Surrogate-model predictions

[ML-estimated r²SCAN+rVV10] Pm(0001) on top of YSi(010): separation work = 1.7 J m⁻²
[ML-estimated r²SCAN+rVV10] NbPd3(101) on top of Ir4Si5(001): separation work = 4.2 J m⁻²
[ML-estimated r²SCAN+rVV10] CoAl(110) on top of CaTiO3(010) (remark: this method failed a lab check: work of separation): separation work = 1.6 J m⁻²
[ML-estimated r²SCAN+rVV10] NiSi2(111) on top of LiF(100) (remark: this method failed a lab check: work of separation): separation work = 0.3 J m⁻²
[ML-estimated r²SCAN+rVV10] Imma MgB7(001) on P63/mmc MoSe2(0001): separation work = 0.5 J m⁻²
[ML-estimated r²SCAN+rVV10] Y2Ti2O7(110) on top of CsBr(110): separation work = 0.4 J m⁻²
[ML-estimated r²SCAN+rVV10] HfSi(110) on top of LiBr(100) (remark: this method failed a lab check: work of separation): separation work = 0.5 J m⁻²
[ML-estimated r²SCAN+rVV10] LaMg2(111) on top of SnSe(100) [Pnma] (remark: this method failed a lab check: work of separation): separation work = 1.4 J m⁻²
[ML-estimated r²SCAN+rVV10] Rh(111) on top of Na4OI2(001) (remark: this method failed a lab check: work of separation): separation work = 0.7 J m⁻²
[ML-estimated r²SCAN+rVV10] YMg(110) on top of BaF2(111) (remark: this method failed a lab check: work of separation): separation work = 0.8 J m⁻²
[ML-estimated r²SCAN+rVV10] I4/mcm Hf2Si(001) on P4/nmm BaHBr(001) (remark: this method failed a lab check: work of separation): separation work = 0.7 J m⁻²
[ML-estimated r²SCAN+rVV10] Hf(0001) on top of ThRh3(100): separation work = 6 J m⁻²
[ML-estimated r²SCAN+rVV10] ZrB12(111) on top of rhombohedral Al2O3(0001) (remark: this method failed a lab check: work of separation): separation work = 1.7 J m⁻²
[ML-estimated r²SCAN+rVV10] Fm-3m Th(100) on R-3m KLaO2(10-14) (remark: this method failed a lab check: work of separation): separation work = 0.8 J m⁻²
[ML-estimated r²SCAN+rVV10] PbO(100) on top of Sr2B2O5(101): separation work = 0.5 J m⁻²
[ML-estimated r²SCAN+rVV10] Fddd TiGe2(010) on R-3m RbNdSe2(0001) (remark: this method failed a lab check: work of separation): separation work = 0.3 J m⁻²